Machine-learning estimates, not calculations

{"formula": "zincblende GaSb", "sg": "F-43m", "case": "diffusion of interstitial manganese, q = +1", "xc": "ML-predicted r²SCAN", "migration barrier [eV]": 0.6}
{"formula": "hexagonal La2O3", "sg": "P-3m1", "case": "vacancy-assisted diffusion of substitutional arsenic on lanthanum sites, q = -1", "xc": "ML-HSE06", "migration barrier [eV]": 2.12}